These calculated values have been blurred a little, so none is exact.

The approximate DFT-r2SCAN value of the (-/2-) thermodynamic transition level above the valence band edge for boron replacing silicon complexed with a silicon vacancy (B_{Si}–V_{Si}) in zinc-blende SiGe (F-43m, ordered alloy structure) (remark: B_Si–v_Si can rearrange into a lower defect) is 1.07 eV.
The short answer is that the approximate DFT-HSE06 pair binding energy for neutral defects (energy released on pairing) for zirconium replacing yttrium complexed with an yttrium vacancy (Zr_{Y}–V_{Y}) in cubic Y2O3 is about 3.5 eV.
The approximate DFT-r2SCAN value of the energy barrier for three-dimensional migration for vacancy-mediated titanium diffusion on the scandium sublattice in bixbyite Sc2O3 (q = -2) is 3.4 eV.
This section concerns rhenium replacing tungsten complexed with hydrogen at an interstitial site (Re_{W}–H_{i}) in 2H-WSe2 (remark: the donor level of Re_W is probably too deep), whose pair binding energy for (Re_{W}-H_{i})^× formed from Re_{W}^× + H_{i}^× (energy released on pairing) in approximate DFT-r2SCAN is about 0.53 eV.
For S in place of As at the interface of In0.5Al0.5As on In0.5Ga0.5As(001) (0.72×10¹⁴ per cm²), the E_seg (relative to bulk In0.5Ga0.5As) expected from approximate DFT-r2SCAN is 0.01 eV.
[approximate DFT-HSE06] The (3+/+) thermodynamic transition level below the conduction band edge for an arsenic vacancy (V_{As}) in zinc-blende GaAs (F-43m) (remark: v_As can rearrange into a lower defect) is about 1.2 eV.
The table lists the approximate PBE0 (4+/3+) thermodynamic transition level above the valence band edge for hafnium replacing indium complexed with tungsten replacing indium (Hf_{In}–W_{In}) in InGaZnO4 (P2/m, ordered alloy structure) (remark: Hf_In–W_In(+4) may not be converged) as about 2.34 eV.
For Al0.25Ga0.75As on (001) GaAs with N substitution for As at the interface (1.56·10¹⁴ at./cm²), approximate DFT-HSE06 gives the E_seg (relative to bulk GaAs) as about -0.33 eV.
If you need the pair binding energy for neutral defects (energy released on pairing) for a substitutional oxygen impurity complexed with a substitutional sulfur impurity (O_{C}–S_{C}) in diamond (C) (remark: O_C–S_C(0) has rearranged away from the named sites), approximate DFT-HSE06 gives 5.9 eV.
Question: For Bi in place of As at the interface of Al0.5Ga0.5As on GaAs(001) (1.56×10¹⁴ per cm²), what is the E_seg (relative to bulk GaAs) in approximate DFT-r2SCAN? Answer: about -0.03 eV.
Using approximate DFT-HSE06, we find that the pair binding energy for neutral defects (energy released on pairing) for carbon replacing gallium complexed with magnesium replacing gallium (C_{Ga}–Mg_{Ga}) in wurtzite GaN (P6_3mc) is about 3.00 eV.
For a system consisting of Sn migration by the vacancy mechanism in GaSb (F-43m, zinc-blende, on Ga's site, paired with a vacancy of Ga, charge -2), the approximate DFT-r2SCAN max. E_TS over solute jumps is about 1.98 eV.
The approximate DFT-r2SCAN number for the max. E_TS over solute jumps of Si migration by the vacancy mechanism in Al (Fm-3m, fcc, on Al's site, paired with a vacancy of Al) is about 0.97 eV.
When Mg migration by the vacancy mechanism in AlN (P63mc, wurtzite, on Al's site, paired with a vacancy of Al, charge -4) (remark: The guest and the vacancy have formal charges of one sign, so they may repel, and be kept together only by the definition) is treated with approximate DFT-HSE06, the max. E_TS over solute jumps is about 1.7 eV.
Method: approximate DFT-HSE06; property: energy barrier for three-dimensional migration; structure: interstitial cobalt diffusion in zinc-blende InP (q = +1, unpaired electrons: 2) (remark: The search reached its limit of time before it had tried every likely hop, so a lower path is likelier than usual); value: about 0.62 eV.
If you need the pair binding energy for (F_{C}-Si_{C})^• formed from F_{C}^• + Si_{C}^× (energy released on pairing) for fluorine replacing carbon complexed with silicon on the carbon site (F_{C}–Si_{C}) in 4H-SiC, approximate DFT-r2SCAN gives about 1.31 eV.
Based on approximate DFT-HSE06, the migration energy for two-dimensional diffusion in the (0 0 1) plane for P migration by the interstitial mechanism in WS2 (P63/mmc, bulk 2H, charge -1) is estimated at 2.38 eV.
